Rh₃Mg₂P(101̄1) slab [R3̄m, #166]; ML-DFT (r2SCAN); specific surface energy: 1.58 J m⁻²
La₂SiTe(111) slab [P4/mmm, #123]; ML-DFT (r2SCAN); specific surface energy: 0.64 J m⁻²
rock-salt CsI(311) slab; ML-DFT (r2SCAN); specific surface energy: 0.11 J m⁻²
GaP₃O₉(010) slab [Pmc2₁, #26]; ML-DFT (r2SCAN); specific surface energy: 0.80 J m⁻²
Ca9La2Al2Ru [C2/c], (311) surface; ML-DFT (r2SCAN); specific surface energy: 0.62 J m⁻²
TiFe5Al4 [P4/mmm], (001) surface; ML-DFT-PBEsol; specific surface energy: 2.67 J m⁻²
HgBi₁₀S₉Br₁₀(001) slab [P4̄, #81]; ML-r2SCAN+rVV10; specific surface energy: 0.21 J m⁻²
Pd₂MnO₆(111̄) slab [P3̄1m, #162]; ML-DFT (r2SCAN); specific surface energy: 1.13 J m⁻²
GaIn₂Pt₂RhZr₃(010) slab [Amm2, #38]; ML-DFT (r2SCAN); specific surface energy: 1.78 J m⁻²
Cd₃Zn₃HfK₂I₁₈(110) slab [Fm3̄m, #225]; ML-r2SCAN+rVV10; specific surface energy: 0.18 J m⁻²
YMgB4 [Cmmm], (221) surface; ML-DFT (r2SCAN); specific surface energy: 1.95 J m⁻²
Pt₅Pd₂Sc₂Y₄(101) slab [C2/m, #12]; ML-DFT (r2SCAN); specific surface energy: 1.27 J m⁻²